Task: estimate the ML-r2SCAN+U result for the neutral oxygen vacancy (VO) in LaBe<sub>3</sub>CoAlO<sub>7</sub> (P31c, no. 159) (under oxygen-rich conditions).
Answer: formation energy 6.5 eV

Task: estimate the ML-r2SCAN+rVV10 result for Tb<sub>6</sub>ZrBi<sub>2</sub> (P2<sub>1</sub>2<sub>1</sub>2, no. 18) (remark: 4f levels left out).
Answer: estimated band gap 0.0 eV